Pb$_{19.3}$Sn$_{18.1}$Al$_{2.8}$O$_{59.8}$ glass by ML-DFT-r2SCAN (remark: a learned potential made the glass) -> static dielectric constant 17.1
BeO$_2$Rb$_2$ in #72, (100) surface by ML-r²SCAN+rVV10 -> ionization potential 1.91 eV
Cu3Ta7O19 in P63 by ML-r²SCAN+U -> predicted band gap 1.98 eV
K3La(BO3)2 in Pnnm by ML-DFT-r2SCAN -> electron effective mass 0.60 m_e
CuGeTc$_5$V$_3$ in #119 by ML-DFT-r2SCAN -> predicted band gap 0.00 eV
Ba2Be5B4 in Fmmm by ML-DFT-r2SCAN -> mean linear thermal expansion at 300 K 11.1 ppm/K
Nb$_6$P$_{10}$V$_4$Zn$_5$ in #1, (1-10) surface by ML-RPBE -> adsorption energy of Cl by RPBE -1.55 eV
interface of PbSnO$_3$ with YLuO$_3$ on a (001) CaZr$_{0.5}$Hf$_{0.5}$O$_3$ substrate by an ML model of a dielectric-dependent hybrid + SOC (remark: this method failed a lab check) -> hole barrier from the first layer into the second 0.03 eV
crystalline Co3AlN4 on amorphous Al2O3 with 7 O/nm² between them by ML-DFT-r2SCAN (remark: a learned potential made the glass) -> unrelaxed work of separation 2.61 J/m²
Y2Mo3O12 in Pbcn, (110) surface, from the bulk band edges by ML-DFT-HSE06 -> ionization potential 9.81 eV
ReNa$_2$Cl$_6$ (2L) by ML-r²SCAN+rVV10 (remark: this method failed a lab check) -> work of separation 0.224 J/m²
AlPtTh in #189, (11-21) surface by ML-RPBE -> adsorption energy of CH3 by RPBE 0.37 eV
tetragonal K2PtCl4 (111) with a fluorite CaF2 (110) overlayer by ML-r²SCAN+rVV10 with HSE06 band edges -> valence offset (film less substrate) -3.02 eV
AlBiMnO$_5$ in #55 by ML-r²SCAN+U -> bulk modulus 181 GPa
defect-spinel Al$_2$S$_3$, fluorine dopant on a sulfur site (F$_{\mathrm{S}}$) by ML-DFT-HSE06 (remark: further charges may be stable) -> transition level above valence band (+1/0) 2.55 eV
CoCrGe$_3$Ta in #198 by ML-r²SCAN, quasi-harmonic to first order -> mean linear thermal expansion at 300 K by r2SCAN 13.4 10⁻⁶/K